ML estimates for real and hypothetical materials (not first-principles results)

Calculations on SrLa6ThAs7O (P4/mmm) with ML-r2SCAN+rVV10 yield an incompressibility of 76 GPa.
With ML-r2SCAN+rVV10, we obtain for a-LaTaAlON (21 at.% La, 15.9 at.% Ta, 2.8 at.% Al, 30.2 at.% O and 30.2 at.% N) (remark: a learned potential made the glass) an E-modulus of 94 GPa.
Calculations on Sr2Ga2In (C2/m) with ML-r²SCAN yield a plasma frequency ω_p of 2.62 eV.
With ML-HSE, we obtain for a Nb substitutional on Ti in tetragonal SrTiN2 (P4/nmm) (remark: further charges may be stable) an ε(0/-) − E_v of 2.44 eV.
Calculations on amorphous Ta55Bi33Ge12 oxide with ML-r2SCAN+rVV10 (remark: a learned potential made the glass) yield a formation energy of -2.45 eV/atom.
With ML-HSE, we obtain for the (010) surface of K2ZnH4 (Pnma) (from the bulk band edges) an E_vac − E_VBM of 5.76 eV.
With ML-r²SCAN, we obtain for the largely disordered NiZr/a-HfSiO4 interface (remark: a learned potential made the glass) an unrelaxed interfacial separation energy per unit area of 2.91 J/m^2.
With ML-r²SCAN, we obtain for the RhGe/GaSb (110) contact an interfacial energy σ of 0.61 J/m^2.
Calculations on orthorhombic LaHfTaO6 (Pna21) with ML-HSE (remark: without LO-TO splitting) yield a highest optical phonon frequency at Γ of 859 1/cm.
With ML-HSE, we obtain for rhombohedral Ca2Zr7O16 (R-3) (remark: without LO-TO splitting) a highest optical phonon frequency at Γ of 784 1/cm.
With ML-r²SCAN, we obtain for a-Fe-P-Hf (43 at.% P and 6 at.% Hf, balance Fe) (remark: a learned potential made the glass) a dens. of 6.86 g cm⁻³.
With ML-r2SCAN+rVV10, we obtain for monoclinic K2Tc4Cl7O8F7 (P21) an incompressibility of 14.5 GPa.